| compound | symmetry | case | method | remark | result |
|---|---|---|---|---|---|
| monoclinic W6Sr5O18 | C2/c, #15 | - | ML-DFT (r2SCAN) | - | cohesive energy with spin-orbit coupling 6.27 eV/atom |
| monoclinic Ga2HfCa2 | C2/m, #12 | - | ML-DFT (r2SCAN) | - | permittivity at 633 nm (ε1) -1.2 |
| monoclinic BaGe2O5 | C2/c, #15 | native oxygen interstitial, at the allowed chemical potentials that minimize its formation energy | ML-r2SCAN with HSE06 band edges | further charges may be stable | formation energy with Fermi level at valence band top (charge +2) 0.93 eV |
| tetragonal CrBa2AsN | P4/mmm, #123 | - | ML-DFT (r2SCAN) | - | least unscreened plasma energy over polarisations 0.98 eV |
| PdSr2Sc | P4mm | - | ML-DFT (r2SCAN) | - | width of hyperbolic range 0.000 eV |
| orthorhombic AuLa4RbO8 | Cmmm, #65 | - | ML-r2SCAN shifted to the HSE06 gap | - | refractive index at 589 nm (along c) 2.07 |
| monoclinic NiNb3Ge3 | C2/m, #12 | - | ML-DFT (r2SCAN) | - | elastic constant (C12) 139 GPa |
| monoclinic LaCO3F | C2, #5 | - | ML-DFT (r2SCAN) | - | electron density of states mass 28 m_e |
| cubic BiRu3 | Pm-3m, #221 | - | ML-DFT (r2SCAN) | - | rms Fermi velocity 4.58 ×10⁵ m/s |
| tetragonal BiGaPd5 | P4/mmm, #123 | - | ML-DFT (r2SCAN) | - | interband ε2 (1.5 eV) 42.7 |
| tetragonal Ga2SiSe | I-42d, #122 | - | ML-DFT (r2SCAN) | - | largest longitudinal d 4.7 pC/N |
| CsH3P2O6 | P-1 | - | ML-DFT (r2SCAN) | - | r2SCAN gap without the coupling 6.37 eV |
| BaCa3Cu | Pmn21 | - | ML-r2SCAN+rVV10 | - | plasmonic quality −ε1/ε2 at 633 nm 1.23 |
| tetragonal CoO2Zn3 | P4/mmm, #123 | - | ML-DFT (r2SCAN) | - | elastic constant (C33) 185 GPa |
| tetragonal ScLaCaSrO6 | P-4n2, #118 | - | ML-r2SCAN shifted to the HSE06 gap | - | birefringence at long wavelengths 0.116 |
| tetragonal NbTa2As3O12 | I41md, #109 | - | ML-r2SCANh | - | volume 14.4 Å³/atom |